Values estimated by a neural network for possibly hypothetical materials (not calculations)

compound & theory & remark & work of separation [J m-2] \\
\hline
trigonal BaSb$_2$O$_6$(11$\bar{2}$0) covered by rhombohedral MgTiO$_3$(10$\bar{1}$4) & ML-r2SCAN+rVV10 & this method failed a lab check & 1.5 \\
cubic ZrN(100) covered by hexagonal Nb$_2$AlC(10$\bar{1}$0) & ML-r2SCAN+rVV10 & this method failed a lab check & 1.8 \\
rhombohedral Al$_2$O$_3$(01$\bar{1}$2) covered by fluorite CaF$_2$(110) & ML-r2SCAN+rVV10 & this method failed a lab check & 1.2 \\
hexagonal K$_3$Sb(10$\bar{1}$1) covered by tetragonal TiSb$_2$(110) & ML-r2SCAN+rVV10 & this method failed a lab check & 0.8 \\
R-3m PtTe(0001) on Ia-3 Tm2O3(110) & ML-r2SCAN+rVV10 & this method failed a lab check & 0.5 \\
trigonal Si$_3$N$_4$(10$\bar{1}$0) covered by cubic YMg(110) & ML-r2SCAN+rVV10 & this method failed a lab check & 3.4 \\
tetragonal HfO$_2$(100) covered by rhombohedral Bi$_2$Te$_2$Se(0001) & ML-r2SCAN+rVV10 & this method failed a lab check & 0.4 \\
Pbca HfO2(010) on I-42d CuInS2(110) & ML-r2SCAN+rVV10 & this method failed a lab check & 1.2 \\
P63/mmc Pt2Si3(0001) on Pnma HfSi(210) & ML-r2SCAN+rVV10 & this method failed a lab check & 2.7 \\
hexagonal TiN(10$\bar{1}$0) covered by tetragonal Sn(110) & ML-r2SCAN+rVV10 & this method failed a lab check & 2.0 \\
monoclinic Ba$_2$ZnO$_3$(001) covered by rhombohedral BaTiF$_6$(10$\bar{1}$0) & ML-r2SCAN+rVV10 & this method failed a lab check & 0.8 \\
cubic HfPdSn(110) covered by cubic TaC(100) & ML-r2SCAN+rVV10 & this method failed a lab check & 2.4 \\
C2/c Y2SiO5(10-1) on F-43m InP(111)B & ML-r2SCAN+rVV10 & this method failed a lab check & 0.9 \\
hexagonal Cr$_2$AlC(0001) covered by tetragonal Ga$_2$AsP(100) [zincblende (110)] & ML-r2SCAN+rVV10 & this method failed a lab check & 3.3 \\
I4/mcm Pt3Ge(112) on P63/mmc MoS2(0001), fit 2 & ML-r2SCAN+rVV10 & this method failed a lab check & 0.9 \\
orthorhombic Sb$_2$S$_3$(100) covered by tetragonal CaO$_2$(001) & ML-r2SCAN+rVV10 & this method failed a lab check & 0.3 \\
rhombohedral AlF$_3$(11$\bar{2}$0) covered by hexagonal PbI$_2$(0001) [4H polytype], lattice match 3 & ML-r2SCAN+rVV10 & this method failed a lab check & 0.1 \\
R-3m CaCN2(01-12) on Cmc21 Si2N2O(100) & ML-r2SCAN+rVV10 & this method failed a lab check & 2.1 \\
cubic Ge(100) covered by rhombohedral TlErS$_2$(0001) & ML-r2SCAN+rVV10 & this method failed a lab check & 0.5 \\
Fd-3m C(100) on C2/c ZrMo2O8(11-1) & ML-r2SCAN+rVV10 & this method failed a lab check & 2.0 \\
Fm-3m RbF(100) on I41/a NbO2(100) & ML-r2SCAN+rVV10 & this method failed a lab check & 0.5 \\
monoclinic BaBiO$_3$(20$\bar{1}$) covered by rhombohedral LaAlO$_3$(0001) & ML-r2SCAN+rVV10 & this method failed a lab check & 1.5 \\
tetragonal AgGaS$_2$(101) covered by grossite CaAl$_4$O$_7$(110) & ML-r2SCAN+rVV10 & this method failed a lab check & 1.4 \\
cubic Nb$_3$Pt(110) covered by cubic Cu$_3$TaS$_4$(100), lattice match 4 & ML-r2SCAN+rVV10 & this method failed a lab check & 2.7 \\
rhombohedral CdCN$_2$(01$\bar{1}$2) covered by rhombohedral Ba$_2$PCl(01$\bar{1}$2) & ML-r2SCAN+rVV10 & this method failed a lab check & 0.6 \\
Fm-3m ZrN(100) on Ibam SiSe2(010) & ML-r2SCAN+rVV10 & this method failed a lab check & 0.9 \\
P4/mmm TaRu(111) on Pmc21 AlGaN2(100) [wurtzite (11-20)] & ML-r2SCAN+rVV10 & this method failed a lab check & 3.3 \\
monoclinic ZrO$_2$(110) covered by monoclinic Ni$_3$Sn$_4$(100) & ML-r2SCAN+rVV10 & this method failed a lab check & 1.5 \\
tetragonal TiAl$_3$(101) covered by fcc Ni(100) & ML-r2SCAN+rVV10 & this method failed a lab check & 4.8 \\
tetragonal Nd$_2$O$_2$Te(103) covered by tetragonal MoSi$_2$(001) & ML-r2SCAN+rVV10 & this method failed a lab check & 1.3 \\
β-ThCl$_4$(001) covered by rock-salt LiF(100) & ML-r2SCAN+rVV10 & this method failed a lab check & 0.2 \\
cubic Cu$_3$TaSe$_4$(110) covered by fluorite CaF$_2$(111) & ML-r2SCAN+rVV10 & this method failed a lab check & 0.4 \\